# A fitted model's guesses for known or invented materials

Co3Ag on amorphous ZrO2 by ML-DFT (r2SCAN) (remark: a learned potential made the glass) -> unrelaxed work of separation 0.81 J/m²
Ir3Pt on amorphous Al2O3 by ML-DFT (r2SCAN) (remark: a learned potential made the glass) -> unrelaxed work of separation 1.34 J/m²
crystalline Y3Al/a-HfO2, with 4.5 O/nm² at the interface by ML-DFT (r2SCAN) (remark: a learned potential made the glass) -> unrelaxed work of separation 3.83 J/m²
crystalline MoHfN2/a-Al2O3, with 7 O/nm² at the interface by ML-DFT (r2SCAN) (remark: a learned potential made the glass) -> unrelaxed work of separation 3.77 J/m²
Bi3W/a-SiO2 by ML-DFT (r2SCAN) (remark: a learned potential made the glass) -> unrelaxed work of separation 0.04 J/m²
BaZr/a-SiO2 by ML-DFT (r2SCAN) (remark: a learned potential made the glass) -> unrelaxed work of separation 2.57 J/m²
AlPd/a-SiO2 by ML-DFT (r2SCAN) (remark: a learned potential made the glass) -> unrelaxed work of separation 0.47 J/m²
TaLu/a-ZrO2 by ML-DFT (r2SCAN) (remark: a learned potential made the glass) -> unrelaxed work of separation 4.31 J/m²
largely disordered BaFe/a-ZrO2, with 4.5 O/nm² at the interface by ML-DFT (r2SCAN) (remark: a learned potential made the glass) -> unrelaxed work of separation 2.99 J/m²
IrV on amorphous ZrO2 by ML-DFT (r2SCAN) (remark: a learned potential made the glass) -> unrelaxed work of separation 3.32 J/m²
crystalline V3Hf/a-Al2O3 by ML-DFT (r2SCAN) (remark: a learned potential made the glass) -> unrelaxed work of separation 3.93 J/m²
crystalline Mo3WC4/a-HfO2, with 4.5 O/nm² at the interface by ML-DFT (r2SCAN) (remark: a learned potential made the glass) -> unrelaxed work of separation 2.97 J/m²
CoRe on amorphous SiO2 by ML-DFT (r2SCAN) (remark: a learned potential made the glass) -> unrelaxed work of separation 1.08 J/m²
Al3Pd/a-Al2O3 by ML-DFT (r2SCAN) (remark: a learned potential made the glass) -> unrelaxed work of separation 1.61 J/m²
largely disordered CaCd on amorphous HfO2 with 4.5 O/nm² between them by ML-DFT (r2SCAN) (remark: a learned potential made the glass) -> unrelaxed work of separation 3.20 J/m²
Pt3Sr/a-HfSiO4 by ML-DFT (r2SCAN) (remark: a learned potential made the glass) -> unrelaxed work of separation 1.42 J/m²
Al3Sr/a-HfO2, with 7 O/nm² at the interface by ML-DFT (r2SCAN) (remark: a learned potential made the glass) -> unrelaxed work of separation 2.88 J/m²
Os3Lu/a-ZrO2 by ML-DFT (r2SCAN) (remark: a learned potential made the glass) -> unrelaxed work of separation 3.56 J/m²
Ga3Au on amorphous Al2O3 by ML-DFT (r2SCAN) (remark: a learned potential made the glass) -> unrelaxed work of separation 0.76 J/m²
largely disordered Ta3Pb/a-ZrO2 by ML-DFT (r2SCAN) (remark: a learned potential made the glass) -> unrelaxed work of separation 2.53 J/m²
Tc3Ir/a-SiO2 by ML-DFT (r2SCAN) (remark: a learned potential made the glass) -> unrelaxed work of separation 1.20 J/m²
ReTi on amorphous Al2O3 by ML-DFT (r2SCAN) (remark: a learned potential made the glass) -> unrelaxed work of separation 3.35 J/m²
Rh3Hf/a-SiO2 by ML-DFT (r2SCAN) (remark: a learned potential made the glass) -> unrelaxed work of separation 1.12 J/m²
largely disordered LaRe/a-Al2O3, with 7 O/nm² at the interface by ML-DFT (r2SCAN) (remark: a learned potential made the glass) -> unrelaxed work of separation 2.81 J/m²